Properties predicted by machine learning for real and hypothetical materials:

| crystal | space group | method | solar absorptance of an opaque sample [%] |
|---|---|---|---|
| Ir<sub>2</sub>Ag | No. 10 | ML-r2SCAN | 25.6 |
| Sr<sub>2</sub>Mg<sub>6</sub>Zn<sub>3</sub> | No. 189 | ML-r2SCAN | 21.2 |